formula; theory; remark; predicted Tauc-plot optical bandgap [eV]
amorphous Ge8Se70S22; ML-r2SCAN with HSE06's shift; "a learned potential made the glass; this method failed a lab check"; 1.72
amorphous Si0.67B0.18Mg0.15O1.237N0.349; ML-r2SCAN with HSE06's shift; "a learned potential made the glass; this method failed a lab check"; 5.76
amorphous Ge5Sb11P84; ML-r2SCAN with HSE06's shift; "a learned potential made the glass; this method failed a lab check"; 1.11
amorphous Ge8Sb21Se71; ML-r2SCAN with HSE06's shift; "a learned potential made the glass; this method failed a lab check"; 1.40
amorphous (ZnO)0.751(Y2O3)0.105(CaO)0.144; ML-r2SCAN with HSE06's shift; "a learned potential made the glass; this method failed a lab check"; 2.94
amorphous (Y2O3)0.71(Al2O3)0.29; ML-r2SCAN with HSE06's shift; "a learned potential made the glass; this method failed a lab check"; 5.45
amorphous Ge6Sb40S54; ML-r2SCAN with HSE06's shift; "a learned potential made the glass; this method failed a lab check"; 1.37
amorphous (SiO2)0.71(K2O)0.2(Al2O3)0.09; ML-r2SCAN with HSE06's shift; "a learned potential made the glass; this method failed a lab check"; 6.10
amorphous Ba28Sn5Sb67; ML-r2SCAN with HSE06's shift; "a learned potential made the glass; this method failed a lab check"; 1.01
amorphous S44Al30In26 oxide; ML-r2SCAN with HSE06's shift; "a learned potential made the glass; this method failed a lab check"; 4.87
amorphous Ge15Te64Sn21; ML-r2SCAN with HSE06's shift; "a learned potential made the glass; this method failed a lab check"; 0.29
amorphous Hf59Ti30Ta11 oxide; ML-r2SCAN with HSE06's shift; "a learned potential made the glass; this method failed a lab check"; 4.31
amorphous (In2O3)0.639(WO3)0.262(SnO2)0.098; ML-r2SCAN with HSE06's shift; "a learned potential made the glass; this method failed a lab check"; 3.04
amorphous (ZnO)0.593(SiO2)0.349(La2O3)0.058; ML-r2SCAN with HSE06's shift; "a learned potential made the glass; this method failed a lab check"; 4.21
amorphous Ga4Te64S32; ML-r2SCAN with HSE06's shift; "a learned potential made the glass; this method failed a lab check"; 0.58
amorphous Si8As37S55; ML-r2SCAN with HSE06's shift; "a learned potential made the glass; this method failed a lab check"; 2.04
amorphous (ZrO2)0.761(Lu2O3)0.087(SiO2)0.152; ML-r2SCAN with HSE06's shift; "a learned potential made the glass; this method failed a lab check"; 5.24
amorphous (Al2O3)0.667(CaO)0.333; ML-r2SCAN with HSE06's shift; "a learned potential made the glass; this method failed a lab check"; 5.54
amorphous (Y2O3)0.78(Ta2O5)0.22; ML-r2SCAN with HSE06's shift; "a learned potential made the glass; this method failed a lab check"; 5.11
amorphous (SnO2)0.62(HfO2)0.23(WO3)0.15; ML-r2SCAN with HSE06's shift; "a learned potential made the glass; this method failed a lab check"; 3.53
amorphous W0.75Y0.21B0.04O0.808N1.212; ML-r2SCAN with HSE06's shift; "a learned potential made the glass; this method failed a lab check"; 2.94
amorphous (HfO2)0.495(TiO2)0.407(Bi2O3)0.099; ML-r2SCAN with HSE06's shift; "a learned potential made the glass; this method failed a lab check"; 3.98
amorphous Sb27As19Se42Te12; ML-r2SCAN with HSE06's shift; "a learned potential made the glass; this method failed a lab check"; 1.10
amorphous (Ga2O3)0.652(HfO2)0.214(Nb2O5)0.071(Al2O3)0.063; ML-r2SCAN with HSE06's shift; "a learned potential made the glass; this method failed a lab check"; 4.21
amorphous (Al2O3)0.331(SiO2)0.353(B2O3)0.14(ZrO2)0.176; ML-r2SCAN with HSE06's shift; "a learned potential made the glass; this method failed a lab check"; 5.75
amorphous W85Si15 oxide; ML-r2SCAN with HSE06's shift; "a learned potential made the glass; this method failed a lab check"; 4.02
amorphous Zn37Se55S8; ML-r2SCAN with HSE06's shift; "a learned potential made the glass; this method failed a lab check"; 1.88
amorphous Sc0.43Si0.42Al0.15O0.684N0.684; ML-r2SCAN with HSE06's shift; "a learned potential made the glass; this method failed a lab check"; 4.14
amorphous Ge32Te33Se35; ML-r2SCAN with HSE06's shift; "a learned potential made the glass; this method failed a lab check"; 0.86
amorphous As56Ge13P4Si27; ML-r2SCAN with HSE06's shift; "a learned potential made the glass; this method failed a lab check"; 1.05
amorphous (ZrO2)0.817(Al2O3)0.183; ML-r2SCAN with HSE06's shift; "a learned potential made the glass; this method failed a lab check"; 5.24
amorphous (B2O3)0.399(SiO2)0.476(ZrO2)0.126; ML-r2SCAN with HSE06's shift; "a learned potential made the glass; this method failed a lab check"; 6.33